Cr4NdLa3O12 in Pc by ML-r2SCAN+U and HSE06 -> electronic polarisability 30 Å³ per formula unit
CaO2 in Pnnm by ML-hybrid DFT (HSE06) -> electronic polarisability 3.4 Å³ per formula unit
MgICl in Pnma by ML-r2SCAN and r2SCAN+rVV10 -> electronic polarisability 9 Å³ per formula unit
CdSrO2 in I41/amd by ML-r2SCAN+U and HSE06 -> electronic polarisability 8 Å³ per formula unit
CdMo3Se4 in P-1 by ML-DFT (r2SCAN) -> electronic polarisability 32 Å³ per formula unit
LuLaSiO5 in P21/c by ML-hybrid DFT (HSE06) -> electronic polarisability 11 Å³ per formula unit
Mg2PO4F in Pna21 by ML-DFT (r2SCAN) -> electronic polarisability 6.7 Å³ per formula unit
Sr6NaO6F in P1 by ML-DFT (r2SCAN) -> electronic polarisability 25 Å³ per formula unit
CrAl3Ca4GeBO14 in P1 by ML-hybrid DFT (HSE06) -> electronic polarisability 27 Å³ per formula unit
Zr2S5 in Pbcn by ML-hybrid DFT (HSE06) -> electronic polarisability 24 Å³ per formula unit
LaGdSnO6 in Cc by ML-DFT (r2SCAN) -> electronic polarisability 15 Å³ per formula unit
Al6Be2O11 in P21 by ML-hybrid DFT (HSE06) -> electronic polarisability 15 Å³ per formula unit